formula & symmetry & case & method & remark & result \\
\hline
β-Al0.5Ga1.5O3/β-Al1.5In0.5O3 on β-Al0.5Ga1.5O3(−201) & - & - & an ML model of a dielectric-dependent hybrid+SOC & this method failed a lab check & electron barrier from the first layer into the second 0.6 eV \\
V3Fe3GeBi & Amm2 & - & ML-r2SCAN meta-GGA & - & plasma frequency 1.9 eV \\
Mg2PbAlF9 & No. 2 & at 300 K & ML-r2SCAN+rVV10 & - & isotopically pure lattice thermal conductivity 2.2 W/(m K) \\
Na6La4Te2BrCl13 & R3 & at 300 K & ML-r2SCAN meta-GGA & - & isotopically pure lattice thermal conductivity 0.6 W/(m K) \\